Surrogate-model predictions for real and hypothetical materials

Calculations on monoclinic Cl$_5$Cu$_4$F$_{12}$GaNi$_3$ (P2$_1$/c) with ML-r2SCAN+U shifted to the HSE06 gap yield an optical constant n at 589 nm of 1.74.
With ML-r2SCAN+rVV10 shifted to the HSE06 gap, we obtain for triclinic C$_{18}$H$_{14}$AuCl$_2$PSe (P1) an optical constant n at 589 nm of 2.01.
Calculations on orthorhombic NaSb (P2$_1$2$_1$2$_1$) with ML-r2SCAN+rVV10 shifted to the HSE06 gap yield an optical constant n at 589 nm of 3.79.
Calculations on triclinic C$_{18}$H$_{18}$N$_4$Se$_4$ (P$\bar{1}$) with ML-r2SCAN+rVV10 shifted to the HSE06 gap yield an optical constant n at 589 nm of 2.21.
With ML-r2SCAN shifted to the HSE06 gap, we obtain for Sr3Lu3TiAl7O20 (C2/m) an optical constant n at 589 nm of 1.78.
Calculations on tetragonal Cl$_{10}$Na$_4$Os$_2$Se (I4/mmm) with ML-r2SCAN shifted to the HSE06 gap + spin-orbit coupling yield an optical constant n at 589 nm of 2.22.
With ML-r2SCAN+U shifted to the HSE06 gap, we obtain for tetragonal GeMnO$_6$Zr (P4$_2$nm) an optical constant n at 589 nm of 2.37.
With ML-r2SCAN+U shifted to the HSE06 gap, we obtain for Ra3MnTi2O8 (P-3m1) an optical constant n at 589 nm of 2.02.
Calculations on Sr3Tc2O7 (I4/mmm) with ML-r2SCAN shifted to the HSE06 gap yield an optical constant n at 589 nm of 2.49.
Calculations on rhombohedral Cd$_4$CuF$_{10}$ (R$\bar{3}$m) with ML-r2SCAN shifted to the HSE06 gap yield an optical constant n at 589 nm of 1.56.
With ML-r2SCAN+rVV10 shifted to the HSE06 gap, we obtain for triclinic AlSSbTe$_3$ (P1) an optical constant n at 589 nm of 3.66.
Calculations on triclinic C$_{13}$H$_{16}$LiClN$_2$ (P$\bar{1}$) with ML-r2SCAN+rVV10 shifted to the HSE06 gap yield an optical constant n at 589 nm of 1.74.
With ML-r2SCAN+rVV10 shifted to the HSE06 gap, we obtain for orthorhombic germanium disulfide (Pnnm) an optical constant n at 589 nm of 2.50.
Calculations on monoclinic Cl$_{15}$Fr$_2$Sn$_6$Tl (P2$_1$) with ML-r2SCAN+rVV10 shifted to the HSE06 gap yield an optical constant n at 589 nm of 2.12.
With ML-r2SCAN shifted to the HSE06 gap + spin-orbit coupling, we obtain for monoclinic AgBiCl$_{19}$Ga$_3$Hg$_6$ (P2$_1$) an optical constant n at 589 nm of 2.07.
With ML-r2SCAN+rVV10 shifted to the HSE06 gap, we obtain for Rb4BrF3 (Cmmm) an optical constant n at 589 nm of 1.51.
Calculations on Fr2PdBr6 (Fm-3m) with ML-r2SCAN+rVV10 shifted to the HSE06 gap yield an optical constant n at 589 nm of 2.77.
With ML-r2SCAN shifted to the HSE06 gap, we obtain for monoclinic Ag$_2$Cu$_4$O$_9$S$_2$Se (Cc) an optical constant n at 589 nm of 2.18.
With ML-r2SCAN+rVV10 shifted to the HSE06 gap, we obtain for C11H12AuN3O (P-1) an optical constant n at 589 nm of 1.93.
Calculations on trigonal ILiO$_6$Ti (P$\bar{3}$1c) with ML-r2SCAN shifted to the HSE06 gap yield an optical constant n at 589 nm of 2.07.
Calculations on tetragonal CuInMo$_2$Se$_4$ (I$\bar{4}$2m) with ML-r2SCAN shifted to the HSE06 gap yield an optical constant n at 589 nm of 3.97.
With ML-r2SCAN shifted to the HSE06 gap, we obtain for rhombohedral AlBiCl$_6$ (R3) an optical constant n at 589 nm of 1.95.
Calculations on triclinic C$_{22}$H$_{22}$Na$_2$N$_8$O$_6$S$_2$ (P$\bar{1}$) with ML-r2SCAN+rVV10 shifted to the HSE06 gap yield an optical constant n at 589 nm of 1.82.
Calculations on tetragonal F$_4$K$_{10}$O$_3$ (I4/mmm) with ML-r2SCAN shifted to the HSE06 gap yield an optical constant n at 589 nm of 1.58.